| compound | method | remark | work of interfacial separation [J m⁻²] |
|---|---|---|---|
| C2/c Ta2O5(110)/Pnma SrNbO3(010) interface | ML-r²SCAN+rVV10 | this method failed a lab check | 2.3 |
| Im-3m Na(110)/Fm-3m SrO(100) interface | ML-r²SCAN+rVV10 | this method failed a lab check | 0.4 |
| C2/c LiTa3O8(110) on P42/mnm MnF2(100) | ML-r²SCAN+rVV10 | this method failed a lab check | 1.1 |
| P6_3/mmc MoTe2(0001)/R-3 Zn2SiO4(12-3-1) interface, coincidence cell 2 | ML-r²SCAN+rVV10 | this method failed a lab check | 0.4 |
| Im-3m K(100)/Pmc2_1 AlGaN2(010) [wurtzite (10-10)] interface, coincidence cell 2 | ML-r²SCAN+rVV10 | this method failed a lab check | 0.8 |
| Pm-3m YZn(100)/I4_1md NbAs(101) interface, coincidence cell 3 | ML-r²SCAN+rVV10 | this method failed a lab check | 3.2 |
| C2/m Nb2Se(001) on Fm-3m TaN(100) | ML-r²SCAN+rVV10 | this method failed a lab check | 1.4 |
| Fm-3m Ag(100)/F-43m AlSb(110) interface | ML-r²SCAN+rVV10 | this method failed a lab check | 1.2 |
| Fm-3m NaI(110)/R-3 CaPtF6(01-12) interface | ML-r²SCAN+rVV10 | this method failed a lab check | 0.5 |
| I4_1/a NbO2(100)/Im-3m W(110) interface | ML-r²SCAN+rVV10 | this method failed a lab check | 2.5 |
| Fm-3m CoSi2(111)/I-4 Cu2ZnSnS4(100) interface, coincidence cell 2 | ML-r²SCAN+rVV10 | this method failed a lab check | 1.4 |
| P-42_1m BaSe3(001)/I-42d CuBS2(101) interface | ML-r²SCAN+rVV10 | this method failed a lab check | 0.6 |
| Fm-3m NbN(100)/P-4m2 AlGaAs2(001) [zincblende (100)] interface | ML-r²SCAN+rVV10 | this method failed a lab check | 1.1 |
| Fm-3m VN(100)/C2/m In2Ge2O7(010) interface | ML-r²SCAN+rVV10 | this method failed a lab check | 1.5 |
| Pm-3m NbIr3(111)/P4/nmm Ta2Se(001) interface | ML-r²SCAN+rVV10 | this method failed a lab check | 1.5 |
| Pnma NdBO3(011)/Pm-3m BaSnO3(110) interface | ML-r²SCAN+rVV10 | this method failed a lab check | 1.4 |
| Fm-3m SrS(100)/Fm-3m Ir(100) interface | ML-r²SCAN+rVV10 | this method failed a lab check | 1.8 |
| P-3m1 TiS2(0001)/Fd-3m CoAl2O4(111) interface | ML-r²SCAN+rVV10 | this method failed a lab check | 0.7 |
| Fm-3m SrF2(110)/I-42d CuAlTe2(110) interface | ML-r²SCAN+rVV10 | this method failed a lab check | 0.8 |
| P6_3/mcm Ta5N6(10-12)/Fm-3m ThP(100) interface | ML-r²SCAN+rVV10 | this method failed a lab check | 2.1 |
| P-3m1 Co2AlSi2(0001)/P-3m1 HfSe2(0001) interface | ML-r²SCAN+rVV10 | this method failed a lab check | 0.5 |
| I-42m Ag2ZnSnS4(103)/R-3m TlBiTe2(0001) interface | ML-r²SCAN+rVV10 | this method failed a lab check | 0.5 |
| R-3m PdCoO2(01-12)/P4/mmm Ca3BN3(110) interface | ML-r²SCAN+rVV10 | this method failed a lab check | 1.5 |
| P6_3/mmc K3P(0001)/Fm-3m CaF2(111) interface | ML-r²SCAN+rVV10 | this method failed a lab check | 0.2 |
| P-6m2 MoP(0001)/P4_2/mnm MoO2(100) interface, coincidence cell 2 | ML-r²SCAN+rVV10 | this method failed a lab check | 3.2 |
| R-3m Ge4As2Te7(0001)/P-3m1 La2O3(0001) interface | ML-r²SCAN+rVV10 | this method failed a lab check | 0.3 |
| Fd-3m ZnCr2O4(111)/P-3m1 Hf2N2S(0001) interface | ML-r²SCAN+rVV10 | this method failed a lab check | 1.7 |
| P-4m2 HgCdTe2(100) [zincblende (110)] on P-4m2 AlGaAs2(112) [zincblende (110)] | ML-r²SCAN+rVV10 | this method failed a lab check | 0.5 |
| F-43m ZnSe(110) on P63/mmc Ti2AlN(0001) | ML-r²SCAN+rVV10 | this method failed a lab check | 2.7 |
| P-4m2 InGaP2(112) [zincblende (110)]/R-3m KNdS2(10-14) interface | ML-r²SCAN+rVV10 | this method failed a lab check | 0.6 |
| I4_1/amd YSi2(103)/Pm-3m LuMg(100) interface | ML-r²SCAN+rVV10 | this method failed a lab check | 2.5 |
| Fm-3m ZrO2(110)/Fm-3m MgO(100) interface, coincidence cell 2 | ML-r²SCAN+rVV10 | this method failed a lab check | 1.1 |